Machine-learning estimates, not calculations

crystal, symmetry, case, theory, remark, result
cubic Y2O3, -, extra Mn atom between lattice sites paired with substitutional Hf on the Y site at nearest-neighbour distance, surrogate HSE06, shallow levels aren't counted, thermodynamic charge transition level (+3/+2) from the valence band 2.35 eV
α-Al2O3, -, Nb_Al-Ti_Al pair, ML-predicted HSE06, shallow levels aren't counted, -2/-3 level relative to the VBM 8 eV
wurtzite AlN, -, "nearest-neighbor pair of a N atom at an interstitial site and an extra, interstitial Cl atom", ML-HSE06, shallow levels aren't counted, "-2/-4 level, VBM-referenced 5.31 eV"
monoclinic HfO2, -, As on O's site next to a vacancy of O, ML-estimated HSE06, shallow levels aren't counted, energy of the +7/+5 transition above the valence band top 1.14 eV
HfZrO4, Pc, "nearest-neighbor pair of Sb in place of one Zr atom and B replacing a Zr atom, an ordered alloy", ML-estimated HSE06, shallow levels aren't counted, ε(+2/+1) − E_V 0.66 eV
4H-SiC, P63mc, I_C-S_Si pair, ML-predicted HSE06, shallow levels aren't counted, thermodynamic 0/-1 level above the valence band 2.92 eV
fluorite CaF2, -, nitrogen atom occupying a fluorine site beside magnesium on the calcium site, surrogate HSE06, shallow levels aren't counted, transition level above valence band (-1/-2) 5.28 eV
α-quartz SiO2, -, Te on O's site next to interstitial Cr, ML-HSE06, shallow levels aren't counted, position of the 0/-1 level above the VBM 7 eV
β-Ga2O3, -, Hf_Ga-Mo_Ga pair, ML-estimated HSE06, shallow levels aren't counted, +3/+2 charge-state transition energy above the VBM 1.69 eV
2H-MoS2, -, "C at a S site next to an extra, interstitial Na atom", ML-HSE06, shallow levels aren't counted, "0/-1 level, VBM-referenced 0.71 eV"
rutile GeO2, P42/mnm, Ca on Ge's site next to Ga on Ge's site, ML-predicted HSE06, shallow levels aren't counted, location of ε(-2/-3) above the valence band edge 1.95 eV
cubic Sc2O3, -, nearest-neighbor pair of a Ti_Sc substitution and a Ca_Sc substitution, ML-predicted HSE06, shallow levels aren't counted, E(-1/-2) − E_VBM 5.25 eV
zinc-blende InP, -, substitutional Cu on the In sublattice paired with substitutional Zn on the In sublattice, ML-predicted HSE06, shallow levels aren't counted, transition level above valence band (-2/-3) 0.92 eV
rhombohedral LaAlO3, R-3c, Cu on La's site next to interstitial Mn, ML-HSE06, shallow levels aren't counted, -2/-3 charge-state transition energy above the VBM 5.09 eV
wurtzite GaN, -, Hf on Ga's site next to interstitial N, estimated HSE06, shallow levels aren't counted, +1/0 level relative to the VBM 1.7 eV
diamond-cubic Ge, Fd-3m, "substitutional O on the Ge sublattice paired with an extra, interstitial Li atom", ML-estimated HSE06, shallow levels aren't counted, thermodynamic charge transition level (+1/0) from the valence band 0.41 eV